Formula & Space group & Case & Functional & Remark & Result \\
\hline
MgHg$_2$Se$_3$ & Pc & H interstitial defect & ML-r2SCAN+rVV10 with HSE06 band edges & further charges may be stable & charge-state transition level (+1/0) referenced to the VBM 1.09 eV \\
(100)-oriented BaRaMgAsP surface & Cmc2$_1$ & from the bulk band edges & ML-HSE06 hybrid DFT & - & ionization potential 3.67 eV \\
Sc in Co at 800 K & - & - & ML-r2SCAN meta-GGA & - & free energy of grain boundary segregation -0.77 eV \\
HfSiS/ML ZrNCl contact & - & - & ML-r2SCAN+rVV10 with HSE06 band edges & this method failed a lab check & n-type Schottky barrier height 0.30 eV \\
In$_{0.5625}$Ga$_{0.4375}$As$_{0.875}$P$_{0.125}$/InAlP (In fraction 0.625) heterojunction, (110) orientation, at the in-plane lattice constant of GaSb & - & - & ML-HSE06+SOC & this method failed a lab check & band offset VBM(In$_{0.5625}$Ga$_{0.4375}$As$_{0.875}$P$_{0.125}$) − VBM(In$_{0.625}$Al$_{0.375}$P) 0.38 eV \\
MoNiAs$_2$ & Pmn2$_1$ & - & ML-r2SCAN meta-GGA & - & formation enthalpy -0.31 eV per atom \\
VCr$_2$Mn & Immm & - & ML-r2SCAN meta-GGA & - & bulk modulus B$_0$ 95 GPa \\
(10-11)-oriented Ba$_6$Ir$_2$Ag surface & P-31m & - & ML-r2SCAN meta-GGA & - & work function 2.27 eV \\
Sr4SiTeS & I212121 & - & ML-DD-RSH-CAM with spin-orbit coupling & - & estimated bandgap energy 1.39 eV \\
amorphous Mg/Y-doped SiO$_2$ (7 cation % Mg and 4 cation % Y) & - & - & ML-HSE06 hybrid DFT & a learned potential made the glass & estimated electronic band gap taking tail states into account 5.98 eV \\
GaAsSb (Sb fraction 0.9375)/SiSn (Sn fraction 0.03125) heterojunction, (001) orientation, at the in-plane lattice constant of Si & - & - & ML-HSE06+SOC & this method failed a lab check & band offset VBM(GaAs$_{0.0625}$Sb$_{0.9375}$) − VBM(Si$_{0.96875}$Sn$_{0.03125}$) 1.32 eV \\
CuHgO$_2$ & R-3m & - & ML-r2SCAN meta-GGA & - & hole effective mass m$_p$* 1.81 m0 \\
(10-10)-oriented Zr$_2$AlN surface & P6$_3$/mmc & - & ML-DFT (PBEsol) & - & work function 3.69 eV \\
Sr$_{14}$Ag$_3$PAu$_5$ & Cmmm & - & ML-r2SCAN meta-GGA & - & estimated bandgap energy 0.00 eV \\
Y$_2$Ta$_2$GeSi & P4mm & pair of Y_Ta and Ta_Y antisite defects, charge: 0 & ML-r2SCAN meta-GGA & - & formation energy of a pair of neighbouring anti-site defects 2.23 eV \\
amorphous Zr-Ge-B-O (cation ratio Zr:Ge:B = 38:31:31) & - & - & ML-r2SCAN+rVV10 & a learned potential made the glass & density 4.10 g/cm^3 \\